# Learned estimates of DFT results for real and hypothetical materials (not first-principles results)

With ML-r2SCAN+rVV10, we obtain for MgO-SrO-SiO$_{2}$ glass (molar ratio 43:34:23) (remark: a learned potential made the glass) a formation energy of -3.10 eV/atom.
Calculations on Si0.4375Ge0.5625/Si0.71875Ge0.28125 on Ge(001) with ML-HSE06 + spin-orbit coupling (remark: this method failed a lab check) yield an electron barrier from the first layer into the second of -0.27 eV.
With ML-r2SCAN meta-GGA, we obtain for PrAg3As (space group P4/nmm) (remark: 4f levels left out) an estimated band gap of 0.00 eV.
With ML-r2SCAN+rVV10, we obtain for Au$_{3}$SeF (space group #51) a shear modulus of 13.5 GPa.
Calculations on KPrTe$_{4}$ (space group #125) with ML-r2SCAN+rVV10 yield a hole mass of 0.39 m_e.
With ML-DD-RSH-CAM, we obtain for a hydrogen interstitial defect ($\mathrm{H_{i}}$) in AgGaO$_{2}$ (space group #166) (remark: further charges may be stable) a transition level above valence band (+1/0) of 2.63 eV.
With ML-r2SCAN+rVV10, we obtain for the YSi$_{2}$ (001) (I4$_{1}$/amd)/BaZnOS (010) (Cmcm) interface (remark: this method failed a lab check) a work of separation of 0.56 J/m².
With ML-r2SCAN+rVV10, we obtain for single-layer α-In$_{2}$Se$_{3}$ (tetrahedral In down) supported on Cd (0001) a unrelaxed work of separation of 0.36 J/m².
With ML-r2SCAN+rVV10 with HSE06 band edges, we obtain for an Ir (001) coating on ZnTiO$_{3}$ (0001) an electron barrier of 2.30 eV.
With ML-r2SCAN+U, we obtain for Ni2InAlO5 (space group P21/m) an electron effective mass of 0.36 electron masses.
Calculations on the NiS (02$\bar{2}$1) (R3m)/Nb$_{2}$O$_{5}$ (100) (C2/c) interface with ML-r2SCAN+rVV10 (remark: this method failed a lab check) yield a work of separation of 0.66 J/m².
With ML-r2SCAN+rVV10, we obtain for a CuZn (110) coating on RuO$_{2}$ (110) (remark: this method failed a lab check) a work of separation of 1.99 J/m².